Surrogate-model predictions

1. InTe(111) deposited on Ti₂O₃(0001): surrogate r2SCAN+rVV10 work of separation 1.54 J m⁻²